Estimated by a model fitted to DFT

## InGaZnO4 (P2/m), complex of an Al_Zn substitution and Fe replacing an In atom, an ordered alloy
ML-HSE06 results
binding energy (Fermi level at the valence band's top): -0.32 eV

## zinc-blende GaAs (F-43m), Sr_Ga-V_As complex
ML-predicted HSE06 results
binding energy, neutral complex from neutral partners: 2.39 eV

## Al2O3, interstitial Pt atoms carrying total charge +1, corundum
estimated r2SCAN results
rate-limiting migration barrier: 1.78 eV

## hexagonal La2O3, substitutional Sr on the La site with Ca at a site normally held by La as its nearest neighbour
estimated HSE06 results
remark: shallow levels aren't counted
0/-2 level relative to the VBM: 0.92 eV

## cubic AlAs, Zr on Al's site next to interstitial Na
surrogate HSE06 results
remark: shallow levels aren't counted
position of the +2/+1 level above the VBM: 1.39 eV

## fluorite CaF2, nearest-neighbor pair of a Co_i interstitial and zirconium substituting for calcium
ML-estimated HSE06 results
binding energy of the neutral pair: 0.93 eV

## alpha-quartz SiO2 (P3221), interstitial Cu with a single Li atom replacing Si as its nearest neighbour
ML-estimated HSE06 results
equilibrium binding energy at the valence band's top: 0.65 eV

## 4H-SiC, single H interstitial and Sn on the C sublattice on neighbouring sites
ML-predicted HSE06 results
binding energy for all-neutral constituents: 0.65 eV

## wurtzite AlN, Fe on Al's site next to W on Al's site
estimated HSE06 results
binding energy of the pair in charge state -1: 0.46 eV

## monoclinic HfO2, Ba substituting for Hf paired with a Mn atom occupying a Hf site
ML-predicted HSE06 results
binding energy (positive if they attract) (between neutral defects): 1.22 eV

## 2H-WSe2, La replacing a W atom paired with a Sr atom occupying a W site
surrogate HSE06 results
fixed-charge binding energy (q = -3): 0.02 eV

## β-Ga2O3 (C2/m), one H atom in an interstitial position in the first coordination shell of the Re-on-Ga substitution
ML-estimated HSE06 results
binding energy evaluated at mid-gap: -0.7 eV

## cubic BAs, Al in place of one B atom next to Hf replacing a B atom
estimated HSE06 results
binding energy (Fermi level at the conduction band's bottom): 0.01 eV

## anatase TiO2 (I41/amd), I_O-H_i pair
ML-HSE06 results
binding energy for all-neutral constituents: -0.05 eV

## wurtzite BeO, first-neighbour pair formed by the Se_O substitutional defect and Br at a site normally held by O
surrogate HSE06 results
remark: shallow levels aren't counted
ε(+2/+1) above the valence band maximum: 1.43 eV

## orthorhombic NiSi, Ca on the Ni site paired with a Ni vacancy
ML-predicted r2SCAN results
migration barrier: 2.56 eV